A fitted model's guesses for materials that may not exist (not simulated directly):

| compound | theory | energy per unit interface area [J m⁻²] |
|---|---|---|
| TaNi$_3$ contact to CdS(0001) | ML-DFT-r2SCAN | 0.92 |
| ScAg contact to AlGaAs$_2$(110) | ML-DFT-r2SCAN | -0.72 |
| La contact to ZnTe(110) | ML-DFT-r2SCAN | -3.61 |
| Sc$_3$Si$_5$ contact to CdZnTe$_2$(001) | ML-DFT-r2SCAN | 0.16 |
| Pt$_2$Sn$_3$ contact to GaN(0001) | ML-DFT-r2SCAN | 1.51 |
| Nb$_5$Si$_3$ contact to β-Ga$_2$O$_3$(001) | ML-DFT-r2SCAN | 0.96 |
| Ti$_2$In$_5$ contact to c-BN(001) | ML-DFT-r2SCAN | 3.61 |
| Ho contact to β-Ga$_2$O$_3$(001) | ML-DFT-r2SCAN | -6.63 |
| RhSn$_2$ contact to GaN(10$\bar{1}$0) | ML-DFT-r2SCAN | 1.63 |
| Mo$_3$Si contact to c-BN(110) | ML-DFT-r2SCAN | 3.97 |
| Fe on AlGaSb2(110) | ML-DFT-r2SCAN | 3.26 |
| LaSi$_2$ contact to Ga$_2$AsSb(001) | ML-DFT-r2SCAN | -0.26 |
| PtGe$_2$ contact to ZnTe(001) | ML-DFT-r2SCAN | 0.79 |
| FePt contact to ZnO(10$\bar{1}$0) | ML-DFT-r2SCAN | 2.03 |
| LaC$_2$ contact to CdZnTe$_2$(001) | ML-DFT-r2SCAN | -0.77 |
| ReSi contact to ZnS(110) | ML-DFT-r2SCAN | 1.67 |
| NbB$_2$ contact to ZnTe(110) | ML-DFT-r2SCAN | 1.39 |
| Nb contact to ZnSe(110) | ML-DFT-r2SCAN | 0.32 |
| Pt3Pb on β-Ga2O3(001) | ML-DFT-r2SCAN | 1.29 |
| CuTe on InAlAs2(001) | ML-DFT-r2SCAN | 0.44 |
| Zr$_2$Ga contact to ZnO(10$\bar{1}$0) | ML-DFT-r2SCAN | -3.55 |
| V2B3 on AlGaN2(000-1) | ML-DFT-r2SCAN | 2.06 |
| Pt2Si on 4H-SiC(000-1) | ML-DFT-r2SCAN | 1.35 |
| TaNi$_3$ contact to InGaAs$_2$(001) | ML-DFT-r2SCAN | 1.04 |